Estimated by a model fitted to DFT

When diffusion of the Fe_{Hf}-V_{Hf} complex in HfO2 (P21/c, #14) (monoclinic, net charge -5) is calculated with surrogate r2SCAN meta-GGA, the migration barrier is 2.62 eV.